Calculated results with some random noise added

At the approximate HSE level, Si<sub>Hf</sub>-Al<sub>Hf</sub> in monoclinic HfO<sub>2</sub> shows a binding energy (positive if they attract) (Al_Hf(0) + Si_Hf(0) → Al_Hf–Si_Hf(0)) of 1.33 eV.

According to approximate HSE, K<sub>i</sub>-B<sub>Si</sub> in α-quartz O<sub>2</sub>Si [P3<sub>2</sub>21, #154] has a binding energy (positive if they attract) (B_Si(0) + K_i(+1) → B_Si–K_i(+1)) of 0.47 eV.

According to approximate HSE, Mg<sub>In</sub>-Al<sub>In</sub> in bixbyite In<sub>2</sub>O<sub>3</sub> has a binding energy (positive if they attract) (Fermi level at mid-gap) of 0.24 eV.

According to approximate r²SCAN, interstitial Ag (Ag<sub>i</sub>) diffusion in bulk 2H-S<sub>2</sub>W [P6<sub>3</sub>/mmc, #194] (1+ charge state) has a migration barrier (within the (0 0 1) plane) of 0.66 eV.

At the approximate HSE level, Cl<sub>C</sub>-B<sub>C</sub> in 4H-CSi shows a transition level above valence band (+2/+1) of 1.55 eV.

According to approximate HSE, S on O's site next to a vacancy of O in wurtzite ZnO [P63mc] has a binding energy (positive if they attract) (between neutral defects) of -0.23 eV.

According to approximate HSE, Zn on Al's site next to a vacancy of Al in α-Al2O3 [R-3c] (remark: Zn_Al–v_Al can rearrange into a lower defect) has a transition level above valence band (-1/-2) of 1.96 eV.

According to approximate HSE, Ga<sub>i</sub>-Sc<sub>Ga</sub> in GaN (remark: Sc_Ga–Ga_i(+3) has rearranged away from the named sites; Sc_Ga–Ga_i(+1) has rearranged away from the named sites) has a transition level above valence band (+3/+1) of 2.11 eV.